Predictions of a model fitted to DFT for materials that may not exist:

GaCoAs2O8 in P-1 was studied in ML-r2SCAN meta-GGA, where its bulk elastic modulus equals 143 GPa. Within ML-r2SCAN+U, SrCo2Ti2O8 in I41cd, No. 110 is found to have a bulk elastic modulus of 168 GPa. Within ML-r2SCAN meta-GGA, Ca2InS4 in P-1 is found to have a bulk elastic modulus of 44.8 GPa. ZrBe6Au in Imma was studied in ML-r2SCAN meta-GGA, where its bulk elastic modulus equals 138 GPa.